Predictions of a model fitted to DFT for real and hypothetical materials (not simulated directly)

1. Y3Zr/alumina interface, with 7 O/nm² at the interface: ML-r²SCAN (remark: a learned potential made the glass) ideal work of separation with unrelaxed surfaces 2.95 J/m2
2. Zr4TlB7 (P-6m2): ML-r²SCAN predicted band gap 0.00 eV
3. TlDy15O23(O2) (P1): ML-r²SCAN electronic contribution to the dielectric constant 4.05
4. Ba4La4Sb3AsO4 (R3m): ML-r2SCAN and r2SCAN+rVV10 static k value 25.0
5. W3Sn/silica interface: ML-r²SCAN (remark: a learned potential made the glass; this method failed a lab check) effective work function 4.41 eV
6. yttrium monoselenide/zinc telluride (110) Schottky contact: ML-r²SCAN interface energy -0.35 J/m2
7. CaWO4 (I41/a), interstitial H atom: ML-HSE (remark: further charges may be stable) (0/-) thermodynamic transition level above the valence band edge 4.70 eV
8. amorphous Si0.8V0.2O2.1 on GaN: ML-r2SCAN with hybrid band edges (remark: a learned potential made the glass; this method failed a lab check) conduction band discontinuity (Si0.8V0.2O2.1 relative to GaN) 2.27 eV
9. AlAs0.875P0.125/GaAs0.625Sb0.375 on In0.25Al0.75As(001): ML-HSE06 + SOC (remark: this method failed a lab check) VBO (AlAs0.875P0.125 − GaAs0.625Sb0.375) -0.98 eV
10. BaSrCr2O8 (Fm-3m): ML-r2SCANh (remark: without LO-TO splitting) highest Γ-point phonon frequency 993 cm^-1
11. film of Pt3Sn(111) on sinoite-type disilicon dinitride oxide (110): ML-r2SCAN+rVV10 (remark: this method failed a lab check) work of interfacial separation per unit area 1.86 J/m2
12. Ba2ZnSe2F2 (P-4m2): ML-r2SCAN and r2SCAN+rVV10 static k value 11.0